ML-hybrid DFT (HSE06) predicts that C9H12N4La3 [P-1] has an estimated least direct gap of 3.2 eV.
ML-DFT (r2SCAN) predicts that TiNbCrIr [F-43m] has a daylight through a 10 nm film of 10 %.